Task: estimate the ML-r²SCAN+rVV10 result for amorphous silicon phosphorus calcium oxynitride (Si0.67P0.23Ca0.1O0.905N0.74) (remark: a learned potential made the glass).
Answer: ΔE_f -1.98 eV atom⁻¹

Task: estimate the ML-r²SCAN+rVV10 result for amorphous Sn87Mg13 oxynitride with 25% N (remark: a learned potential made the glass).
Answer: ΔE_f -1.47 eV atom⁻¹